Rough figures, taken from calculations and perturbed at random

Q: What does approximate DFT-HSE06 give for F on O's site next to Ge on Al's site in alpha-Al2O3 [R-3c] (remark: some electrons of F_O–Ge_Al(-3) may be the host's own; some electrons of F_O–Ge_Al(-4) may be the host's own)?
A: The ε(-3/-4) − E$_{v}$ is 7.85 eV.

Q: What does approximate DFT-HSE06 give for the complex formed by an O atom occupying an As lattice site and an O atom occupying an As lattice site in gallium arsenide (remark: the host may rearrange around O_As–O_As(0); the host may rearrange around O_As(-1))?
A: The pairing energy (($\mathrm{O_{As}}$–$\mathrm{O_{As}}$) (q = 0) from $\mathrm{O_{As}}$ (q = -1) + $\mathrm{O_{As}}$ (q = +1), positive if bound) is 1.36 eV.

Q: What does approximate DFT-HSE06 give for the complex formed by a N-on-B antisite defect and a B-on-N antisite defect in h-boron nitride [No. 194]?
A: The pairing energy (E$_{F}$ at midgap, positive if bound) is 6.48 eV.

Q: What does approximate DFT-HSE06 give for the complex formed by a Si atom occupying a Hf lattice site and a Sc atom occupying a Hf lattice site in m-hafnium oxide (remark: the host may rearrange around Sc_Hf–Si_Hf(+1))?
A: The pairing energy (($\mathrm{Sc_{Hf}}$–$\mathrm{Si_{Hf}}$) (q = +1) from $\mathrm{Sc_{Hf}}$ (q = 0) + $\mathrm{Si_{Hf}}$ (q = +1), positive if bound) is 0.82 eV.

Task: estimate the approximate DFT-r2SCAN result for Cl migration by the vacancy mechanism in Sc2O3 [Ia-3] (bixbyite, on O's site, paired with a vacancy of O, charge +1) (remark: At the lowest form or the saddle a carrier is only weakly bound, and spreads over much of the supercell).
Answer: migration energy (E$_{m}$) for three-dimensional transport 2.62 eV

Q: What does approximate DFT-HSE06 give for the complex formed by a B atom occupying a Ga lattice site and an As atom occupying a N lattice site in gallium nitride?
A: The pairing energy (($\mathrm{As_{N}}$–$\mathrm{B_{Ga}}$) (q = +1) from $\mathrm{As_{N}}$ (q = +1) + $\mathrm{B_{Ga}}$ (q = 0), positive if bound) is 1.13 eV.

Q: What does approximate DFT-HSE06 give for Cl migration by the vacancy mechanism in SnO2 [P42/mnm] (rutile, on O's site, paired with a vacancy of O, charge +1) (remark: The lowest form has the vacancy as far from the guest as the definition allows, so they may repel, and be kept together only by the definition)?
A: The migration energy (E$_{m}$) parallel to [0 0 1] is 3.77 eV.

Q: What does approximate DFT-HSE06 give for the complex formed by a Mg atom occupying a Si lattice site and a B atom occupying a Si lattice site in 4H-silicon carbide [No. 186] (remark: B_Si–Mg_Si can rearrange into a lower defect)?
A: The pairing energy (neutral pair from neutral constituents, positive if bound) is 0.79 eV.